In0.75Al0.1875Ga0.0625As0.5P0.5/InP heterostructure, strained to InAs (001) / ML-HSE06 with spin–orbit coupling (remark: this method failed a lab check) / VBO (first layer relative to the second layer) 0.1 eV
InP0.5625Sb0.4375/InP on GaAs0.375Sb0.625(001) / ML-HSE06 with spin–orbit coupling (remark: this method failed a lab check) / VBO (first layer relative to the second layer) 0.8 eV
Ge1−xSnx (x = 0.0625)/Si heterostructure, strained to Ge (001) / ML-HSE06 with spin–orbit coupling (remark: this method failed a lab check) / VBO (first layer relative to the second layer) 0.7 eV
In0.25Al0.3125Ga0.4375N/In0.125Al0.5625Ga0.3125N heterostructure, strained to GaN (10−10) / ML-HSE06 with spin–orbit coupling (remark: this method failed a lab check) / VBO (first layer relative to the second layer) 0.2 eV